Estimates, from a fitted model

For each compound: ML-estimated band gap [electronvolts]; ML-estimated highest phonon frequency ω_max [cm⁻¹]; ML-estimated volume per atom [Å³/atom]
GaPSe4 is 2.36 440 26
Mg₂ScPO₆ is 6.20 1010 10.7
Rb₀.₃₄Cs₀.₆₆PbI₃ is 1.93 121 45
NbBiSe₂Cl₄ is 1.54 361 27
Sr0.7Mg0.3Mn2Sb2 is 0.60 240 27
Cs2SnBr1.8I4.2 is 1.45 186 42
Rb₀.₀₂Li₁.₉₈EuGeS₄ is 2.53 435 21
K₂SnGeBr₆ is 2.44 210 34
Si0.995Re0.005Se2 is 1.60 494 28
InAg₁.₇₅Sb₅.₇₄As₀.₀₁Se₁₁ is 0.94 221 26
S₆SnAs₂ is 2.08 412 24
Pb₀.₉₇Sn₀.₀₃O is 2.25 456 19.6
Ba₃TiSe₇ is 1.17 315 30
P2Pd0.9Ni0.1 is 0.51 484 16.1
Zn₀.₅Be₀.₅Se is 3.74 507 19.7
Na₀.₅Ge₀.₇₅Sn₀.₂₅Pb₁.₇₅Se₄ is 1.28 273 27
ScCuSeN is 0.99 597 15.2
Ag₂HgHfS₄ is 1.86 370 22
LaY0.03Er0.97O3 is 5.62 617 15.1
Ca₃In₂As₄ is 0.94 250 26
Ca₀.₆₆Y₀.₃₄F₂.₁₂ is 10.08 402 13.4
Ag₂Hg₀.₉₂Cd₀.₀₈SnTe₄ is 0.36 185 32
Na₄Si₂PdBr₂Cl₁₂ is 2.41 561 27
Co₀.₁₆Ni₀.₈₄ReO₃ is 1.58 745 10.3
CeRh₅IO₁₁ is 1.19 696 11.8
NaGaSeS is 3.08 356 24
Mn₀.₅₇Zn₀.₄₃GeN₂ (Pna2₁, #33) is 2.60 801 11.9
Pb₂Hg₀.₉₂Cu₀.₀₈O₂Cl₂ is 2.61 572 22
Ba₄Sr₁₁I₂₀F is 2.19 149 41
BaTiN₂ is 1.64 796 16.2
Al₃AgTe₅ is 2.30 339 30
Gd₂ScTaO₇ (Fd3̄m, #227) is 4.55 858 13.0